Estimated by a model fitted to DFT

monoclinic TaAs2(20-1) on top of hexagonal Hf2S(10-12); ML-estimated r²SCAN+rVV10; interfacial work of separation: 3.66 J/m2